TmPaTe4 (C2/m)
functional: ML-DFT (r2SCAN)
remark: 4f levels left out
r²SCAN energy gap without spin-orbit interaction: 0.81 eV

CaVO<sub>2</sub>(PO<sub>4</sub>) (No. 14), (110) facet, from the bulk band edges
functional: ML-DFT (r2SCAN)
EA: 5.32 eV

K2TeCl4 (I4/mmm)
functional: ML-r²SCAN+rVV10
estimated lowest direct bandgap including spin-orbit interaction: 2.27 eV

BaGeP<sub>2</sub> (No. 122)
functional: ML-hybrid DFT (HSE06)
estimated electronic band gap E<sub>g</sub> with SOC included: 1.12 eV

Ag2InAlSe4 (I-4), Ni on In's site
functional: ML-r²SCAN+rVV10 with HSE06 band edges
remark: further charges may be stable
acceptor level (0/−) below E<sub>c</sub>: 1.17 eV

YGaF<sub>6</sub> (No. 148)
functional: ML-DFT (r2SCAN)
formation energy per atom including spin-orbit coupling: -3.57 eV/atom

InSbSe<sub>3</sub> (No. 1)
functional: ML-r²SCAN+rVV10 shifted to the HSE06 gap
estimated energy difference ΔE (absorption onset minus band gap): 0.332 eV

In<sub>12</sub>Si<sub>3</sub>BiTeSe<sub>3</sub> (No. 166)
functional: ML-r²SCAN+rVV10
θ<sub>D</sub>: 187 K

In3S4 (Fd-3m)
functional: ML-DFT (r2SCAN)
Young's modulus of elasticity: 31.2 GPa

Sr15Al4In12Pt2 (P-1)
functional: ML-DFT (r2SCAN)
ρλ along the most favorable axis: 32.8 ×10⁻¹⁶ Ω m²

MnZn<sub>5</sub>Ge<sub>3</sub> (No. 193)
functional: ML-DFT (r2SCAN)
magnetization M: 0.001 Bohr magnetons per atom

Li<sub>2</sub>CaBr<sub>4</sub> (No. 121)
functional: ML-r²SCAN+rVV10
energy of the next conduction band above the lowest one: 0.40 eV

Sr<sub>4</sub>LaHo<sub>3</sub>Sc<sub>4</sub>Te<sub>16</sub> (No. 12)
functional: ML-r²SCAN+rVV10 and r²SCAN
Frohlich coupling strength for holes: 1.10

Cu<sub>2</sub>NiO<sub>4</sub> (No. 88)
functional: ML-r²SCAN+U
molecular-field ordering temperature: 60 K

La<sub>10</sub>Al<sub>3</sub>In<sub>15</sub>Si<sub>2</sub> (No. 200)
functional: ML-DFT (r2SCAN)
ε<sub>1</sub> at 633 nm: -4.1

YSbO<sub>4</sub> (No. 14)
functional: ML-DFT (r2SCAN)
refractive index: 1.99

Ni<sub>2</sub>Pd<sub>3</sub>Cu (No. 12)
functional: ML-DFT (r2SCAN)
imaginary part of the dielectric constant due to interband transitions at 5 eV: 5.04

Mn<sub>3</sub>Fe<sub>2</sub>Si<sub>3</sub> (No. 2)
functional: ML-DFT (r2SCAN)
phonon contribution to the Helmholtz free energy (T = 50 K): 46.9 meV atom⁻¹

C6H24F6P2O2Sn (C2/m)
functional: ML-hybrid DFT (HSE06)
estimated electronic band gap E<sub>g</sub> with SOC included: 7.00 eV

Hf<sub>5</sub>TaCo<sub>4</sub> (No. 123)
functional: ML-DFT (r2SCAN)
spectral extent of optical hyperbolicity: 0.000 eV

MnW<sub>2</sub>O<sub>6</sub> (No. 136)
functional: ML-r²SCAN+U
hole DOS mass m<sub>dh</sub>: 5.1 m₀

K3Rb3In2O6 (P1)
functional: ML-DFT (r2SCAN)
average volume per atom: 21.1 Å³ per atom

Hf<sub>3</sub>Zr<sub>2</sub>Pd<sub>3</sub> (No. 193)
functional: ML-DFT (r2SCAN)
spectral extent of optical hyperbolicity: 0.000 eV

Ca<sub>2</sub>ZnAs<sub>2</sub> (No. 36), for T = 300 K
functional: ML-r²SCAN+rVV10
κ<sub>L</sub>: 2.61 W/(m·K)